ML estimates (not calculations):

According to an ML model of a dielectric-dependent hybrid + SOC, the KNbO₃/CaSn₀.₅Hf₀.₅O₃ interface, (001) orientation, at the in-plane lattice constant of SrTiO₃ (remark: this method failed a lab check) has an Ec(CaHf₀.₅Sn₀.₅O₃) - Ec(KNbO₃) of 3.4 eV.
According to ML-HSE06, the (101) surface plane of O₄₈PdW₁₂Y₁₁ (Pm, #6) (from the bulk band edges) has an ionisation energy of 5.4 eV.
According to ML-r2SCAN, the (011) surface plane of O₃PZr₈ (P2/m, #10) has a surface energy σ of 1.8 J/m2.
According to ML-r²SCAN+rVV10, amorphous Si90Sc10 oxynitride with 71% N (remark: a learned potential made the glass) has a gravimetric density of 3.0 g/cc.